amorphous Al57Y43 oxide / ML-r²SCAN (remark: a learned potential made the glass) / DC dielectric constant: 12.9